Compound & Space group & Case & Functional & Remark & Result \\
\hline
(01-15) Sr2Rh3Si surface & R-3m & - & ML-r2SCAN & - & surface energy 1.1 J m⁻² \\
NaAu2Tl & Cmcm & - & ML-r2SCAN & - & ωp 4.7 eV \\
Lu2Si2O7 & C2/m & N on O's site, in the growth that favours it most & ML-r2SCAN with HSE06 band edges & further charges may be stable & defect formation energy at mid-gap 1.8 eV \\
In0.1875Ga0.8125Sb/In0.125Al0.875As0.125Sb0.875 on In0.375Al0.625As(001) & - & - & ML-HSE06 with spin–orbit coupling & this method failed a lab check & hole barrier from In0.1875Ga0.8125Sb into In0.125Al0.875As0.125Sb0.875 0.5 eV \\
FrLiSe2 & Pmmm & - & ML-r2SCAN+rVV10 & - & estimated energy band gap 0.8 eV \\
YRbP2Se6 in bilayer form & - & - & ML-r2SCAN+rVV10 & this method failed a lab check & interlayer separation energy 0.23 J m⁻² \\
Ca4Pd & Fdd2 & - & ML-r2SCAN & - & E_form -0.3 eV/atom \\
Li5Nb5Pd5Tl2Zn3 & C2 & - & ML-r2SCAN+rVV10 & - & E_form -0.3 eV/atom \\
Zn0.25Mg0.75Se0.75Te0.25/In0.25Al0.25Ga0.5Sb on GaSb(001) & - & - & ML-HSE06 with spin–orbit coupling & this method failed a lab check & electron barrier from Zn0.25Mg0.75Se0.75Te0.25 into In0.25Al0.25Ga0.5Sb 0.0 eV \\
Cu(111)/CeO2(110) interface & - & - & ML-r2SCAN+rVV10 with HSE06 band edges & - & n-type barrier height 0.9 eV \\
Cu2MnSnS4 & Pmn2_1 & - & ML-r2SCAN & without LO-TO splitting & ω_max(Γ) 348 cm-1 \\
MnPdRuWF12 & P2/m & - & ML-r2SCAN+U & - & me* 14 m0 \\